Surrogate-model predictions

* VNi3 (001) [I4/mmm] on a RuS2 (100) [Pa-3] substrate: estimated r²SCAN+rVV10 (remark: this method failed a lab check: work of separation) ideal work of separation (W_sep) 3.4 J m⁻²
* Pm-3m PrMg(100) on P4/mmm MnIr(112): estimated r²SCAN+rVV10 ideal work of separation (W_sep) 3.4 J m⁻²
* ScPt3 (110) [Pm-3m] on a K2Te (110) [Fm-3m] substrate: estimated r²SCAN+rVV10 (remark: this method failed a lab check: work of separation) ideal work of separation (W_sep) 1.5 J m⁻²
* P-6m2 LiPd(10-10) on P4/nmm CaHBr(001): estimated r²SCAN+rVV10 (remark: this method failed a lab check: work of separation) ideal work of separation (W_sep) 0.6 J m⁻²